Sr2Bi2Te6 [Cc] was studied in ML-r²SCAN and r²SCAN+rVV10, where its static dielectric constant equals 37.
NbOTe4Cl4 [P-1, no. 2] was studied in ML-HSE06, where its static dielectric constant equals 12.